# Surrogate-model predictions (not first-principles results)

[ML-r2SCAN meta-GGA] tetragonal Cu2In3Ga intermetallic (P-4m2, #115): speed of sound (longitudinal) = 3.91 km/s
[ML-r²SCAN+rVV10] monoclinic S12H9EuN2O8 (Cc, #9): speed of sound (longitudinal) = 3.64 km/s
[ML-r2SCAN meta-GGA] tetragonal Na2HgSn intermetallic (P4/nmm, #129): speed of sound (longitudinal) = 2.62 km/s
[ML-r2SCAN meta-GGA] rhombohedral Sc4IrPt2Zn intermetallic (R-3m, #166): speed of sound (longitudinal) = 4.58 km/s